Machine-learning estimates, not calculations

| crystal | symmetry | case | method | result |
|---|---|---|---|---|
| WSe$_2$ | No. 194 | interstitial Br diffusion, bulk 2H, +1 charge state | surrogate r2SCAN | migration barrier 0.79 eV |
| cubic Sc$_2$O$_3$ | No. 206 | Br substituting for O adjacent to the Sc self-interstitial | surrogate HSE06 | binding energy (positive if they attract) (Br_O(-1) + Sc_i(+1) → Br_O–Sc_i(0)) 0.99 eV |